Machine-learning estimates for possibly hypothetical materials

Crystal  Theory  Remark  Barrier height ΦBn [eV]
rock-salt ThGe (100)/tetragonal ZnP₂ (001) interface  ML-r²SCAN+rVV10 with HSE06 band edges  this method failed a lab check  0.87
tetragonal WSi₂ (101)/LaAlSe₃ (110) [Pm3̄m] interface, lattice match 2  ML-r²SCAN+rVV10 with HSE06 band edges  this method failed a lab check  -0.21
cubic TiN (100)/orthorhombic MgGeN₂ (010) interface  ML-r²SCAN+rVV10 with HSE06 band edges  this method failed a lab check  1.59
Fm-3m Au(111) on Fm-3m CaSe(100)  ML-r²SCAN+rVV10 with HSE06 band edges  this method failed a lab check  1.40